# A fitted model's guesses for materials that may not exist (not simulated directly)

Task: estimate the ML-r2SCAN meta-GGA result for Ca₂MnN₃ [P1̄, #2] (at a temperature of 300 K).
Answer: specific-heat-weighted anharmonic phonon linewidth in percent of frequency 2.2

Q: What does ML-r2SCAN meta-GGA give for YAlZr₂ [Amm2, #38]?
A: The imaginary part of the interband dielectric function at 0.75 eV is 43.